Estimated by a model fitted to DFT

BeO (space group P63mc), C_O–V_O complex, q = +2, wurtzite / ML-estimated r2SCAN / hopping barrier for long-range diffusion 2.74 eV
bixbyite In2O3, Fe interstitial [+4] / estimated HSE06 / migration barrier 1.25 eV
wurtzite GaN, Sc-on-Ga substitution and interstitial Co side by side / ML-predicted HSE06 / binding energy when E_F lies at mid-gap 0.27 eV
alpha-Ge, nearest-neighbor pair of a Cr_i interstitial and substitutional N on the Ge sublattice / ML-predicted HSE06 / binding energy (positive if they attract) (between neutral defects) 2.01 eV
α-Al2O3, As on the O sublattice with the O_Al substitutional defect as its nearest neighbour / surrogate HSE06 / defect-pair binding energy for As_O(0) + O_Al(0) → As_O–O_Al(0) 3.86 eV
rutile SnO2, H_i-Na_i complex / ML-predicted HSE06 / complex binding energy with E_F at the conduction band's bottom -0.23 eV
monoclinic Ga2O3, lithium on the gallium site next to a manganese interstitial / ML-HSE06 / equilibrium binding energy at mid-gap 2.86 eV
diamond, single Ni interstitial as a nearest neighbour of a single Be atom replacing C / ML-HSE06 / binding energy of the pair in charge state 0 3.77 eV